Surrogate-model predictions

{"compound": "tetragonal WSi2 (101)/hexagonal GaN (10-10)", "method": "estimated r²SCAN+rVV10", "remark": "this method failed a lab check: work of separation", "interface separation energy [J m⁻²]": 2.26}
{"compound": "chalcopyrite MgGeP2 (100)/hexagonal AlN (10-10)", "method": "estimated r²SCAN+rVV10", "interface separation energy [J m⁻²]": 1.68}